Please note that all values here are machine-learned estimates of the indicated method's results, not actual calculations or measurements. Some random noise has been added.

System: the Sb (0001)/TaN (10-11) (ε-TaN type) boundary decorated with sulfur at 13.5 atoms per nm² (remark: not checked against measurements); functional: estimated r2SCAN; interfacial work of separation (both surfaces relaxed, impurity retained by the one that binds it more strongly): 0.31 J/m².
Going by estimated r2SCAN+rVV10, the relaxed work of adhesion for CuPd (110) in contact with GeO2 (110) (rutile type) across an interface containing titanium impurities at 3.7e14 cm⁻² (remark: this method failed a lab check: a work of adhesion's change between two substrates) should be about 2.5 J/m².
For Pt (001)/Fe2P-structured Pd2Si (11-21) with 13.2 chlorine atoms per square nanometre between film and substrate (remark: not checked against measurements), we find the estimated r2SCAN interfacial work of separation (both surfaces relaxed, impurity retained by the one that binds it more strongly) to be 2.0 J/m².
For the Cu (001)/anti-anatase-structured Mo2N (001) interface after the addition of 3/4 ML of oxygen (remark: this method has passed no lab check, and failed one on pairs that react), the relaxed work of separation (impurity left on the energetically preferred surface) expected from estimated r2SCAN+rVV10 is about 2.0 J/m².
Within the estimated r2SCAN approximation, the impurity-modified work of separation for Pt (001) on antifluorite-structured Li2O (110) with 13.6 zirconium atoms per square nanometre where the two meet (remark: not checked against measurements) takes the value 0.1 J/m².
Evaluating the relaxed work of separation for Mg (0001) in contact with W-terminated tungsten carbide-structured WC (0001) across an interface containing 10.6 atoms of hydrogen per square nanometre (remark: not checked against measurements) with estimated r2SCAN gives 1.50 J/m².
